At the ML-r2SCAN+rVV10 level, monoclinic CePtBr6 (C2/m, #12) shows a shear modulus of 7 GPa. At the ML-r2SCAN level, orthorhombic Mg5ZnO6 (Imm2, #44) shows a bulk modulus of 169 GPa. At the ML-PBEsol level, orthorhombic BaZr2NiSn3Pt12 (Pmmn, #59) shows a shear modulus of 58 GPa. According to ML-r2SCAN, a monoclinic RaZnF4(1 1 1) slab (C2/c, #15) has an ionization potential of 7.2 eV. According to ML-r2SCAN+D4, a rhombohedral CeCr6S8(12-32) slab (R-3, #148) has a surface energy of 0.8 J/m². At the ML-r2SCAN+rVV10 with HSE06 band edges level, a film of cubic SrO(100) on cubic BP(100) shows a valence offset (film less substrate) of -2.8 eV. At the ML-PBEsol level, Co2PdTe3 (P63cm) shows a resistivity at 300 K of 49 μΩ cm. According to ML-r2SCAN+rVV10 with HSE06 band edges, a film of tetragonal MgGeP2(110) on tetragonal AgAlTe2(101) has a valence offset (film less substrate) of -0.3 eV. At the ML-r2SCAN level, triclinic Sc2TiO5 (P1, #1) (remark: without LO-TO splitting) shows a highest zone-center phonon frequency of 773 cm⁻¹. At the ML-r2SCAN level, the InAs(100)/ZrAl3 interface shows an interface energy of 0.8 J/m². According to ML-r2SCAN, rhombohedral CoAl2Cr3Se8 (R3m, #160) (remark: without LO-TO splitting) has a highest zone-center phonon frequency of 355 cm⁻¹. At the ML-r2SCAN with HSE06 band edges level, an arsenic-for-silicon substitution in monoclinic Mg2Si2Sb3P (C2, #5) (remark: further charges may be stable) shows a transition level above valence band (+1/0) of 1.0 eV. At the ML-PBEsol+U level, BeCoTeO6 (P42nm) shows an electronic permittivity of 10. According to ML-r2SCAN, orthorhombic Ca3Cu5 (Cmcm, #63) has a resistivity at 300 K of 13 μΩ cm. At the ML-r2SCAN+rVV10 level, Cr3OsO6F2 (P2) (remark: without LO-TO splitting) shows a highest zone-center phonon frequency of 758 cm⁻¹. At the ML-r2SCAN level, trigonal Ba2AgAu3Ga4 (P-3, #147) shows an estimated band gap of 0.0 eV.